Predictions of a model fitted to DFT for real and hypothetical materials (not first-principles results).

## hexagonal PtSb in P6_3/mmc, hexagonal
ML-r²SCAN results
intrinsic resistivity at 300 K: 17 micro-ohm cm

## monoclinic LiNa7H5Cl2F9 in P2_1, monoclinic
ML-r²SCAN results
hole eff. mass: 17 m_0

## orthorhombic InCdNaF6 in Pnma, orthorhombic
ML-r²SCAN results
remark: without LO-TO splitting
highest phonon wavenumber at q = 0 (without LO–TO splitting): 523 cm^-1

## Na5WSbS8 in P-4
ML-r²SCAN results
mean linear CTE at 300 K: 29 ×10⁻⁶ K⁻¹

## glassy ZrB (atomic ratio Zr:B = 93:7, 3.193 g/cc)
ML-r²SCAN+rVV10 results
remark: a learned potential made the glass
formation energy per atom (E_form): 0.3 eV atom⁻¹

## cubic Pt2Ba in Fd-3m, cubic, (311)-oriented surface
ML-RPBE results
DFT (RPBE) adsorption energy for H*: -0.9 eV

## AlAsSe glass (atomic ratio Al:As:Se = 23:49:28)
ML-r²SCAN with HSE06's shift results
remark: a learned potential made the glass; this method failed a lab check
estimated Tauc band gap: 1.6 eV

## monoclinic ZnCoLa4 in P2_1/m, monoclinic
ML-r²SCAN results
bulk modulus B0: 35 GPa

## hexagonal PbCdYb in P-62m, hexagonal
ML-r²SCAN results
plasma energy: 1.7 eV

## tetragonal InMg2LaSi in I4mm, tetragonal
ML-r²SCAN results
ΔHf: -0.5 eV atom⁻¹

## triclinic Hg4Be6MgTe11 in P-1, triclinic, indium-for-mercury substitution, in the growth that favours it most
ML-r²SCAN+rVV10 with HSE06 band edges results
remark: further charges may be stable
formation energy with the Fermi level at midgap: 0.6 eV

## GaSiAsS glass (atomic ratio Ga:Si:As:S = 28:7:25:40)
an ML model of a learned potential results
density ρ: 3.5 g/cm3

## Os impurity in Ni at T = 450 K
ML-r²SCAN results
grain boundary segregation free energy: -0.2 eV

## monoclinic Cd8Zn7MgTe16 in C2/c, monoclinic
ML-HSE06 with spin-orbit coupling where it matters, averaged at 300 K, over all directions results
⟨mh*⟩ (HSE06): 0.6 m_0

## orthorhombic Nb13Fe3 in Amm2, orthorhombic
ML-r²SCAN results
plasma energy: 4.3 eV

## cubic Zr26YO54 in Fm-3m, cubic
ML-r²SCAN results
estimated Eg: 0.0 eV